Machine-learning estimates, not calculations

| formula | theory | remark | work of separation [J/m²] |
|---|---|---|---|
| R-3m PdCoO2(0001) on Cmcm TaB(111) | ML-estimated r²SCAN+rVV10 | - | 5.3 |
| I4/mmm ZrAl3(001) on P-3m1 Pr2O2Se(01-11) | ML-estimated r²SCAN+rVV10 | this method failed a lab check: work of separation | 1.33 |
| V3Sb (110)/Rb2Se (110) | ML-estimated r²SCAN+rVV10 | this method failed a lab check: work of separation | 1.07 |
| MnPt (101)/LaSn3 (100) | ML-estimated r²SCAN+rVV10 | - | 2.4 |
| Ir (110)/VNi3 (101) | ML-estimated r²SCAN+rVV10 | - | 6.95 |
| Tl (0001) on a Ga2O3 (11−20) (corundum structure) substrate | ML-estimated r²SCAN+rVV10 | this method failed a lab check: a work of adhesion's change between two substrates | 0.67 |
| SrS (100)/CdSiAs2 (101) | ML-estimated r²SCAN+rVV10 | - | 0.36 |
| P-421m BaS3(101) on R-3m MgAl2Se4(0001) | ML-estimated r²SCAN+rVV10 | - | 0.26 |
| La(001) on LiAlO2(100) (γ-LiAlO2 structure) | ML-estimated r²SCAN+rVV10 | this method failed a lab check: a work of adhesion's change between two substrates | 0.46 |
| Pt3Si (11-1)/SnO2 (100) | ML-estimated r²SCAN+rVV10 | this method failed a lab check: work of separation | 1.9 |
| Mn2Au (001)/InI (111) | ML-estimated r²SCAN+rVV10 | this method failed a lab check: work of separation | 1.35 |
| ZrNi3 (10-10)/Sr3BiN (100) | ML-estimated r²SCAN+rVV10 | this method failed a lab check: work of separation | 1.82 |
| Sb (0001) on a HfN (001) (rock salt structure) substrate | ML-estimated r²SCAN+rVV10 | this method has passed no lab check, and failed one on pairs that react | 1.24 |
| Ni2Ge (001)/Zr3O (10-11) | ML-estimated r²SCAN+rVV10 | - | 4.32 |
| ScB12 (110)/Tm2O3 (110) | ML-estimated r²SCAN+rVV10 | this method failed a lab check: work of separation | 2.92 |
| InPO4 (112)/SnO2 (100) | ML-estimated r²SCAN+rVV10 | - | 0.64 |
| ErMg (100)/TmMg (100) | ML-estimated r²SCAN+rVV10 | - | 2.71 |
| Ni(111) on Si-ended RuSi(111) (caesium chloride structure) | ML-estimated r²SCAN+rVV10 | this method has passed no lab check, and failed one on pairs that react | 4.02 |
| ScGe (010)/NaRhO2 (10-14) | ML-estimated r²SCAN+rVV10 | this method failed a lab check: work of separation | 2.32 |
| Cr5B3 (001)/LiF (100) | ML-estimated r²SCAN+rVV10 | this method failed a lab check: work of separation | 1.2 |
| WB (001)/NaInSe2 (11-20) | ML-estimated r²SCAN+rVV10 | this method failed a lab check: work of separation | 1.3 |
| WN (0001)/Co2MnSi (111) | ML-estimated r²SCAN+rVV10 | - | 5.79 |
| ThRh3 (100)/ZrIr3 (100) | ML-estimated r²SCAN+rVV10 | - | 6.33 |
| Al (111) on a RhSi (001) (FeSi structure) substrate | ML-estimated r²SCAN+rVV10 | this method has passed no lab check, and failed one on pairs that react | 2.55 |
| MoSi2 (110)/Nb3Sn (111) | ML-estimated r²SCAN+rVV10 | - | 4.13 |
| Cr5B3 (101)/NiMnSb (110) | ML-estimated r²SCAN+rVV10 | - | 3.73 |
| R-3m LiPb(10-11) on P21/c LaVO4(001) | ML-estimated r²SCAN+rVV10 | this method failed a lab check: work of separation | 1.06 |
| Pm-3m TiRe(100) on R-3 Ba2BiSbO6(01-12) | ML-estimated r²SCAN+rVV10 | this method failed a lab check: work of separation | 1.5 |
| Pmmn TaNi3(010) on Pm-3n Nb3Sn(110) | ML-estimated r²SCAN+rVV10 | - | 5.28 |
| Ti2O3 (0001)/Ti3AlC2 (0001) | ML-estimated r²SCAN+rVV10 | - | 3.32 |
| TiW (111) [bcc (111)]/KErS2 (10-14) | ML-estimated r²SCAN+rVV10 | this method failed a lab check: work of separation | 1.61 |
| Cr (110) on a TiO2 (101) (rutile structure) substrate | ML-estimated r²SCAN+rVV10 | this method failed a lab check: a work of adhesion's change between two substrates | 2.21 |